According to ML-DFT-PBEsol, NiPd5Tl2La [P4/mmm] has a largest atomic moment of 0.6 μB.

According to ML-DFT-r2SCAN, Er2Lu3Mo2W3O20 [P21] (remark: 4f moments left out) has a largest atomic moment of 1.2 μB.

At the ML-DFT-r2SCAN level, Hf4Nb2Cu7 [R-3m] shows a largest atomic moment of 0.33 μB.

According to ML-r2SCAN+rVV10, WMoS5 [P21] has a largest atomic moment of 0.5 μB.

At the ML-DFT-r2SCAN level, Sc3CuAg [I4mm] shows a largest atomic moment of 0.4 μB.

According to ML-DFT-r2SCAN, Cu8Bi2P4O21 [C2/m] has a largest atomic moment of 0.7 μB.

At the ML-DFT-r2SCAN level, ScCu [Pm-3m] shows a largest atomic moment of 0.17 μB.

According to ML-DFT-r2SCAN, MnP [F-43m] has a largest atomic moment of 3.4 μB.